Machine-learning estimates, not calculations

crystal  functional  remark  work of separation [J/m²]
cubic boron nitride (110)/monoclinic hafnium triselenide (10$\bar{1}$) junction  ML-predicted r²SCAN+rVV10  -  0.44
film of vanadium(110) on lanthanum indate (010) (orthorhombic perovskite type)  ML-predicted r²SCAN+rVV10  this method failed a lab check: a work of adhesion's change between two substrates  3.91
cubic ScPdSb(100)/cubic lead telluride (100) junction  ML-predicted r²SCAN+rVV10  -  1.38
Fm-3m Li2Te(110) on Fm-3m SrO(100)  ML-predicted r²SCAN+rVV10  -  0.48
cubic SrMg(100)/cubic cesium(110) junction  ML-predicted r²SCAN+rVV10  -  0.49
tetragonal titanium trialuminide (101)/orthorhombic dysprosium chloride (021) junction  ML-predicted r²SCAN+rVV10  this method failed a lab check: work of separation  0.78
cubic Ba$_{3}$SnO(100)/rhombohedral SmSI(0001) junction  ML-predicted r²SCAN+rVV10  this method failed a lab check: work of separation  0.87
cubic cobalt aluminide (100)/orthorhombic palladium monosilicide (011) junction  ML-predicted r²SCAN+rVV10  -  4.57
monoclinic tantalum diantimonide (20$\bar{1}$)/orthorhombic YGe$_{3}$(021) junction  ML-predicted r²SCAN+rVV10  -  1.26
Na(110) on MoB(112) (α-MoB structure)  ML-predicted r²SCAN+rVV10  this method has passed no lab check, and failed one on pairs that react  1.47
Ca(111) on CaZrO3(001) (orthorhombic perovskite structure)  ML-predicted r²SCAN+rVV10  this method failed a lab check: a work of adhesion's change between two substrates  1.14
rhombohedral LiPb(10$\bar{1}$1)/orthorhombic Fe$_{3}$Al$_{2}$Si$_{4}$(001) junction  ML-predicted r²SCAN+rVV10  -  1.85